# Output of a DFT surrogate for real and hypothetical materials (not simulated directly)

ML-HSE06 hybrid DFT run on glassy silicon strontium aluminum oxide (Sr/(Si+Sr+Al) = 0.2, Al/(Si+Sr+Al) = 0.1) (remark: a learned potential made the glass) finished: estimated gap with tail states = 5.50 eV
ML-DD-RSH-CAM run on barium azide (Ba(N3)2) (space group No. 70), vacant N site (remark: further charges may be stable) finished: transition level above valence band (+1/0) = 4.83 eV
ML-r2SCAN with HSE06 band edges run on ZnN2 (space group No. 14), C substitutional on N, in the growth that favours it most (remark: further charges may be stable) finished: formation energy with Fermi level in mid gap = 1.33 eV
ML-r2SCAN meta-GGA run on Sr2Mn3NiSn3RuPt2 (space group No. 8) finished: plasma frequency = 2.71 eV
ML-r2SCAN+rVV10 with HSE06 band edges run on Fm-3m KBr(100) on P-1 HfZrO4(001) [baddeleyite (001)] finished: valence offset (film less substrate) = 0.31 eV
ML-G0W0 with spin-orbit coupling run on La4Au3O4Cl (space group No. 200) finished: estimated band gap = 1.94 eV
ML-r2SCAN+U run on Mg30ZnMnO32 (space group No. 123) finished: mean electron mass = 0.37 m_e
ML-r2SCAN meta-GGA run on Nb6Mn7Al (space group R-3), (41-50) surface finished: surface energy = 2.34 J/m2
ML-r2SCAN with HSE06's shift run on amorphous W81Ni19 oxynitride with 50% N (remark: a learned potential made the glass; this method failed a lab check) finished: estimated Tauc gap = 2.88 eV
ML-r2SCAN meta-GGA run on amorphous SiO2/HfO2 interface with 10.9×10¹⁴ cations per cm² (50% Ca, 50% Ti) added as an oxide layer (remark: a learned potential made the glass; this method failed a lab check; the HfO2 is largely crystalline) finished: threshold shift = -0.442 V
ML-r2SCAN meta-GGA run on Ba2Ta6O15(TeO3)2 (space group No. 12) finished: hole mass = 4.4 m_e
ML-r2SCAN with HSE06's shift run on glassy Si-Zr-O (cation ratio Si:Zr = 52:48) (remark: a learned potential made the glass; this method failed a lab check) finished: estimated Tauc gap = 5.60 eV